A machine-learned model estimated all of the following values to approximate the stated functional; they are not calculations or measurements. Some random noise has been added.

System: a vacant site bordered by two Te in substitutional positions in diamond cubic Si (Fd-3m) with Co at an interstitial site attached (remark: all defects neutral); functional: surrogate DFT-HSE06; interstitial trapping energy: 2.55 eV.
With exchange and correlation described by surrogate DFT-HSE06, the E_bind for neutral pair from neutral constituents (energy cost of separating the pair) for Ta_Ge-N_Ge in diamond-cubic germanium is 2.1 eV.
Based on surrogate DFT-HSE06, the capture energy (drop in energy on adding one neutral interstitial to the neutral cluster) for a single B interstitial added to the vacancy-centred AlV cluster in diamond-cubic germanium is estimated at 5.0 eV.
The short answer is that the surrogate DFT-r2SCAN interfacial segregation energy for the Mo interstitial at the plane of contact between Pd and Ge(100) (remark: an idealized interface) is -2.46 eV.
In the case of In(101) on Hf-terminated SrHfO$_{3}$(101) (orthorhombic perovskite structure) with N at a coverage of 0.43 ML between them (remark: not checked against measurements), the relaxed work of separation (cost per unit area of detaching the film, with the impurity on the more favourable face) from surrogate DFT-r2SCAN is about 1.2 J/m2.
Note on a complex of substitutional H on the F site and an interstitial Cu atom in CaF2 (#225): binding energy (positive if they attract) (between neutral defects) with surrogate DFT-HSE06 is about 4.34 eV.
For TiN(001) (rock salt structure) covered first with an amount of N equivalent to 0.58 ML and then with Nb(110) (remark: not checked against measurements), we find the surrogate DFT-r2SCAN relaxed work of adhesion to be 1.5 J/m2.
Density functional theory with surrogate DFT-HSE06 puts the binding energy Eb for neutral defects (positive = bound) for interstitial Al next to interstitial Hf in diamond-cubic Ge (Fd-3m) at 1.5 eV.
Turning to a carbon interstitial neighboring a rhenium dopant on a titanium site (C_i–Re_Ti) in rutile TiO2, the surrogate DFT-HSE06 binding energy (positive if they attract) (between neutral defects) amounts to about 0.1 eV.
Estimated binding energy (positive if they attract) (between neutral defects) for the P–Li complex (P(Si)–Li(i)) in elemental silicon (surrogate DFT-HSE06): about 0.2 eV.
For the CuZn(110)-on-TaSi$_{2}$(11$\bar{2}$1) (C40 structure) interface carrying N at a coverage of 1/3 ML (remark: this method has passed no lab check, and failed one on pairs that react), we find the surrogate r²SCAN+rVV10 relaxed work of separation (cost per unit area of detaching the film, with the impurity on the more favourable face) to be about 1.7 J/m2.
The table lists the surrogate DFT-HSE06 interstitial trapping energy for the complex formed when Al at an interstitial site joins a vacant site bordered by four As in substitutional positions in diamond cubic Si (Fd-3m) (remark: all defects neutral) as 3.8 eV.
The surrogate DFT-r2SCAN data give the relaxed adhesion energy (work per area to split the interface, minimized over which surface keeps the impurity) for an interface holding P impurities at 1.1e15 cm⁻² between Ru(0001) and SrO(001) (rock salt structure) (remark: not checked against measurements) as 0.5 J/m2.
Within the surrogate DFT-r2SCAN approximation, the minimum segregation energy (interface minus semiconductor interior, at the most favourable site) for a single Te atom replacing Si at the boundary between Si(111) and a film of NiGe (MnP type) (remark: an idealized interface) takes the value -1.54 eV.
Our surrogate DFT-HSE06 estimate of the association energy for neutral pair from neutral constituents (positive means attraction) for a complex of interstitial Nb and interstitial C in quartz (SiO₂) (P3₂21, #154) is 4.4 eV.
What does surrogate DFT-HSE06 give for the E_bind for neutral pair from neutral constituents (> 0 is attractive) of N on O's site next to interstitial W in cubic Sc2O3 (Ia-3)? 4.5 eV.
